Estimates, from a fitted model

Columns: ML-estimated forbidden gap [electronvolts]; ML-estimated Debye temperature Θ_D [kelvins]
SrH2Cl2O7 = 7.63 298
Ti3.6Re5.4O26 = 2.71 282
YHo4GaSe9 = 1.78 236
BaMg6V6Sb2O25 = 2.85 470
Cd2RbLiF6 = 6.71 326
CeBiS3 = 0.87 234
GdV2Bi0.8Sb0.2O8 = 2.62 349
La2Ba2S2O3 = 3.70 267
Sm2Cu9Sb3S14 = 1.38 273
Al0.3Ga0.7InTe2 = 0.67 171
Na4Si6BrNO2 = 2.13 371
CeOBiSe2 (P4/nmm) = 0.38 197
Tl2Pt0.96Ni0.04I6 = 1.20 107
In0.2Ga0.8Te = 1.05 173
Li3Ni(LaO2)5 = 3.57 411
CaS0.9Se0.1 = 4.28 422
Ge0.6Si0.4O2 = 6.32 443
K4Zr3Se14 = 1.88 192
PbSb6Te10 = 0.27 167
Ca6Ga6Hf3S16Se5 = 2.56 260
Cd2.96Zn0.04TeO6 = 2.90 342
strontium nitride = 0.99 292
Cs2WO1.18Cl4.82 = 1.24 136
CaBiHO2 = 2.04 230